Crystal & Method & Remark & Valence offset (film less substrate) [eV] \\
\hline
cubic RbCl (110)/monoclinic La$_2$SiO$_5$ (10$\bar{1}$) interface & ML-r2SCAN+rVV10 with HSE06 band edges & - & -0.72 \\
tetragonal SnO$_2$ (100)/cubic SnTe (110) interface & ML-r2SCAN+rVV10 with HSE06 band edges & - & -3.64 \\
tetragonal ThCl$_4$ (101)/trigonal B$_2$O$_3$ (01$\bar{1}$1) interface & ML-r2SCAN+rVV10 with HSE06 band edges & - & 1.13 \\
F-43m CdS(110) on R-3m BaSiF6(11-20) & ML-r2SCAN+rVV10 with HSE06 band edges & - & 4.07 \\
cubic NaF (100)/tetragonal MgF$_2$ (100) interface & ML-r2SCAN+rVV10 with HSE06 band edges & - & 1.35 \\
6H SiC (0001)A/orthorhombic BaCu$_4$S$_3$ (011) interface & ML-r2SCAN+rVV10 with HSE06 band edges & - & -0.94 \\
monoclinic ZrSe$_3$ (001)/hexagonal GaN (10$\bar{1}$0) interface & ML-r2SCAN+rVV10 with HSE06 band edges & - & 0.34 \\
cubic SrO (100)/CaGd$_2$O$_4$ (100) [Pnma] interface, lattice match 3 & ML-r2SCAN+rVV10 with HSE06 band edges & 4f levels left out & 0.06 \\
orthorhombic FeSe$_2$ (101)/cubic In$_2$O$_3$ (100) interface & ML-r2SCAN+rVV10 with HSE06 band edges & - & 2.16 \\
cubic Li$_2$S (110)/rhombohedral NaInSe$_2$ (10$\bar{1}$4) interface & ML-r2SCAN+rVV10 with HSE06 band edges & - & -0.44 \\
LaCrO3(100) [Pnma]/SrF2(111) [Fm-3m] stack, lattice match 2 & ML-r2SCAN+rVV10 with HSE06 band edges & - & 3.79 \\
orthorhombic BiCuS$_2$ (100)/cubic PbSe (110) interface & ML-r2SCAN+rVV10 with HSE06 band edges & - & -0.42 \\